# Predictions of a model fitted to DFT for possibly hypothetical materials

formula	symmetry	theory	largest atomic moment [μB]
SrRu2O5	P1	ML-r2SCAN meta-GGA	0.90
FeSn2Se6	C2/m	ML-r2SCAN+rVV10	2.98